Machine-learning estimates, not calculations

[ML-r2SCAN+rVV10] Pm-3m CsPbF3(110) on I4/mmm Na2HgO2(001): work of separation = 0.3 J/m²
[ML-r2SCAN+rVV10] film of cubic FeNi3(100) on tetragonal CoPt(001): work of separation = 4.8 J/m²
[ML-r2SCAN+rVV10] film of bct indium(001) on monoclinic Hf2Te(001): work of separation = 1 J/m²
[ML-r2SCAN+rVV10] O-ended PtCoO2(0001) (delafossite structure) with a titanium aluminide (101) overlayer (remark: this method has passed no lab check, and failed one on pairs that react): work of separation = 4.7 J/m²
[ML-r2SCAN+rVV10] film of tetragonal silver gallium selenide (110) on tetragonal KInTe2(110): work of separation = 0.8 J/m²